Estimates, from a fitted model

# ML-estimated thermal conductivity [W/(cm K)]
Sc2Ge2O7, 0.072
Ho2Se3, 0.020
Tm4LiPH6O12, 0.015